Approximate values: calculated results with some random noise added.

Note on Ga migration by the interstitial mechanism in TiO2 (I41/amd, anatase, charge +3): E<sub>mig</sub> for 3D diffusion with approximate DFT-HSE06 is about 0.2 eV.
In this work, the E<sub>mig</sub> for 3D diffusion for Sn migration by the vacancy mechanism in ZnTe (F-43m, zinc-blende, on Zn's site, paired with a vacancy of Zn, charge 0) at the approximate DFT-HSE06 level is about 1.86 eV.
At the approximate r²SCAN+rVV10 with HSE06 band edges level, the electron barrier from SrCl<sub>2</sub> into Cu<sub>2</sub>CdGeTe<sub>4</sub> for Cu<sub>2</sub>CdGeTe<sub>4</sub>(110) (I-42m) deposited on SrCl<sub>2</sub>(110) (Fm-3m) is about -3.05 eV.
For a F–B defect pair (F<sub>O</sub>–B<sub>Si</sub>) in hafnon (HfSiO<sub>4</sub>), approximate DFT-r2SCAN gives the lowest total energy found for defects 4.34 Å apart minus that of the nearest pair in the 0 charge state as 1.47 eV.
Using approximate DFT-HSE06, we find that the ΔE<sub>seg</sub> (GaP bulk → interface) for F_i at the GaP/Si(001) heterointerface (1.69×10¹⁴ cm⁻²) is about -0.6 eV.
The approximate r²SCAN+rVV10 with HSE06 band edges result for the hole barrier from Mo<sub>0.75</sub>W<sub>0.25</sub>S<sub>2</sub> into PbI<sub>2</sub> of a PbI<sub>2</sub>/Mo<sub>0.75</sub>W<sub>0.25</sub>S<sub>2</sub> van der Waals heterostructure (remark: this method failed a lab check: barrier for holes) is about 0.66 eV.
As for a silicon–oxygen divacancy (V<sub>Si</sub>–V<sub>O</sub>) in hafnon (HfSiO<sub>4</sub>) (remark: the host may rearrange around v_O–v_Si(+1); v_O–v_Si can rearrange into a lower defect), the (+/2-) thermodynamic transition level above the valence band edge with approximate DFT-HSE06 comes out at 2.8 eV.
We report the approximate HSE06 + spin-orbit coupling electron barrier from ZnSe into ZnS<sub>0.125</sub>Se<sub>0.8125</sub>Te<sub>0.0625</sub> for ZnSe/ZnS0.125Se0.8125Te0.0625 on ZnSe(001) as 0.09 eV.
Note on a Σ17(410) grain boundary in Rh with N in hole 1 and O in hole 3 and its roomy atom taken out and N for its tight atom: energy of segregation per defect with approximate DFT-r2SCAN is -1.27 eV.
[approximate DFT-r2SCAN] The pair binding energy (Se<sub>Si</sub><sup>••</sup> + O<sub>i</sub><sup>×</sup> ⇌ (Se<sub>Si</sub>-O<sub>i</sub>)<sup>••</sup>, > 0 is attractive) for Se on Si's site next to interstitial O in diamond cubic Si (Fd-3m) is about 0.4 eV.
Within the approximate DFT-HSE06 approximation, the pair binding energy (E<sub>F</sub> at the CBM, > 0 is attractive) for a H–Si defect pair (H<sub>i</sub>–Si<sub>In</sub>) in c-In<sub>2</sub>O<sub>3</sub> takes the value about 0.4 eV.
Based on approximate DFT-HSE06, the pair binding energy (neutral pair from neutral constituents, > 0 is attractive) for N on O's site next to P on Si's site in alpha-quartz SiO2 (P3221) is estimated at about 5.06 eV.
For a system consisting of a H–Al defect pair (H<sub>i</sub>–Al<sub>Si</sub>) in ZrSiO<sub>4</sub> (No. 141), the approximate DFT-r2SCAN metastable (-/2-) thermodynamic transition level above the valence band edge is 3.2 eV.
Entry for a Σ5(210) copper grain boundary with carbon segregated to interstitial site 3 in a 2-fold supercell: approximate r²SCAN (Ansatz, on a learned potential's structure, coarse mesh) energy of segregation per defect = -1.2 eV.
For a system consisting of LaPd<sub>3</sub>(100) (Pm-3m)/KSmS<sub>2</sub>(10-14) (R-3m) (remark: this method failed a lab check: work of separation), the approximate r²SCAN+rVV10 W<sub>sep</sub> is about 1.2 J/m^2.
[approximate r²SCAN+rVV10 with HSE06 band edges] The Φ<sub>Bn</sub> for NiAl(110)/β-silicon nitride-type Si<sub>3</sub>N<sub>4</sub>(10−10) is about 3.21 eV.
